Machine-learning estimates, not calculations

1. wurtzite aluminium nitride (P6₃mc), complex of an arsenic substitutional on nitrogen and a tantalum substitutional on aluminum: estimated HSE06 (remark: shallow levels aren't counted) E(4+/2+) - E_VBM 0.12 eV
2. monoclinic hafnium(IV) oxide, complex of a potassium substitutional on hafnium and an interstitial hydrogen atom: ML-predicted HSE06 (remark: shallow levels aren't counted) E(0/2-) - E_VBM 1.58 eV
3. alpha-Al2O3 (R-3c), interstitial Cu next to interstitial Cu: surrogate HSE06 binding energy (Cuᵢ[2+] + Cuᵢ[2+] ⇌ (Cuᵢ–Cuᵢ)[4+], isolated defects minus complex) -1 eV
4. elemental silicon-I, complex of an interstitial copper atom and a native silicon interstitial: estimated HSE06 (remark: shallow levels aren't counted) E(+/0) - E_VBM 0.46 eV